Estimated by a model fitted to DFT

Crystal  Symmetry  System  Theory  Migration barrier [eV]
4H-silicon carbide  P6₃mc, no. 186  Si-vacancy-assisted migration of Si-site Cd, doubly positive  ML-r²SCAN  4.57